formula; symmetry; method; mean longitudinal polar phonon [meV]
AgVMoO5(TeO3); P-42m; ML-r²SCAN; 45
Ca8O14SnZn4; C2; ML-r²SCAN; 60
In2S7Ti2; C2/m; ML-r²SCAN; 35
Br7Nb3Te; P3m1; ML-r2SCAN+rVV10 and r2SCAN; 23
Ag2Ga2Se3Te; C2; ML-r2SCAN+rVV10 and r2SCAN; 25
HoMnPS; Cmc21; ML-r2SCAN+rVV10 and r2SCAN; 34
B2Li2Se5; C2/c; ML-r2SCAN+rVV10 and r2SCAN; 39
LaN4TaZn2; I-42m; ML-r²SCAN; 60
Ba2GaO6Ta; P4mm; ML-r²SCAN; 70
Ag3AsS4; Pmn21; ML-r2SCAN+rVV10 and r2SCAN; 25
AlLiO10Ti4; P2/c; ML-r²SCAN; 92
GaO6TaTi; P42nm; ML-r²SCAN; 84
CdClNa4O15V5; P4; ML-r²SCAN; 53
Y2Lu4Te3Se6; P21; ML-r2SCAN+rVV10 and r2SCAN; 23
RaSiO3; P-4m2; ML-r²SCAN; 41
Bi2CF4O3; Ama2; ML-r²SCAN; 44